A machine-learned model estimated all of the following values to approximate the stated functional; they are not calculations or measurements. Some random noise has been added.

Estimated stepwise interstitial binding energy for the defect in Ge (Fd-3m) made by adding interstitial Ta to the Se2V cluster (remark: all defects neutral) (ML-estimated HSE06): about 2.2 eV.
Question: For the complex formed when the Ta_i defect joins the vacancy-centred N2V cluster in Si (Fd-3m), what is the attachment energy (one extra neutral interstitial joining a neutral cluster, positive if bound) in ML-estimated HSE06? Answer: about 2.2 eV.
Next is an interstitial Zr atom added to the dopant-decorated vacancy Sb2V in germanium (remark: all defects neutral), where ML-estimated HSE06 puts the incremental interstitial binding energy at 2.58 eV.
The trapping energy (energy released when the neutral cluster binds one more neutral interstitial) for the complex formed when the C_i defect joins a cluster of four P substituted next to a vacancy in silicon, according to ML-estimated HSE06, is 0.7 eV.
With exchange and correlation described by ML-estimated HSE06, the defect-pair binding energy (all species neutral, positive for attraction) for the nearest-neighbour configuration of one Cd atom in place of a host Ge atom and an extra Pt atom between lattice sites in germanium is about 1.49 eV.
According to ML-estimated HSE06, the pair stabilization energy (energy saved by combining two neutral defects into a neutral complex) for Si (Fd-3m) with Fe occupying one Si site sitting right next to the Sb-on-Si substitution equals about 1.66 eV.
We report the ML-estimated HSE06 pair binding energy for substitutional Co on the Ge site immediately neighbouring Au on a host lattice site in Ge (remark: all defects neutral) as 0.3 eV.
Checked the ML-estimated HSE06 interstitial detachment energy (cost of moving the added interstitial far from the cluster, all species neutral) for the Ti_i defect added to a vacancy whose nearest neighbours include four Ga in silicon and got 2.0 eV.
For the first-neighbour pair formed by a single Mg atom replacing Si and the Cr_Si substitutional defect in Si (Fd-3m), the pair dissociation energy (energy needed to split the neutral pair into isolated neutral defects) expected from ML-estimated HSE06 is 1.08 eV.
If you need the trap binding energy (last interstitial only, all species neutral, positive if trapped) for an extra Zn atom between lattice sites bound to a dopant-vacancy complex of composition AlV in Ge, ML-estimated HSE06 gives about 3.5 eV.
Applied to the Ni_Ge substitutional defect in the first coordination shell of the Ag interstitial in SiGe, ordered as zinc blende (the real alloy is random), ML-estimated HSE06 gives the pair binding energy (neutral charge states, negative if unbound) as 1.69 eV.
ML-estimated HSE06 attachment energy (one extra neutral interstitial joining a neutral cluster, positive if bound) for the defect in germanium made by adding interstitial Li to a dopant-vacancy complex of composition AlV: 1.23 eV.
The ML-estimated HSE06 interstitial trapping energy (energy before capture minus energy after, neutral charge states throughout) for interstitial Zr trapped by the In2V cluster in Si is about 1.88 eV.
